Machine-learning estimates, not calculations

The first-neighbour pair formed by Lu occupying one Ga site and an interstitial H atom in alpha-GaN was studied in ML-HSE06, where its binding energy of the -1 complex equals 0.58 eV.
The nearest-neighbour pair of F on the O sublattice and one In atom in place of a host Al atom in alpha-Al2O3 was studied in ML-estimated HSE06, where its Fermi-level-dependent binding energy at the valence band's top equals -0.07 eV.
Within ML-HSE06, the Lu_Hf-N_O pair in baddeleyite-type HfO2 is found to have a reaction energy gain for Lu_Hf(0) + N_O(+5) → Lu_Hf–N_O(+5) of 1.25 eV.
Within estimated HSE06, As on Si's site next to Fe on Si's site in α-quartz SiO2 is found to have a binding energy for E_F pinned at the conduction band's bottom of -0.56 eV.
Within ML-estimated HSE06, the O_C-Se_Si complex in 4H-SiC is found to have a binding energy (positive if they attract) (between neutral defects) of 2.44 eV.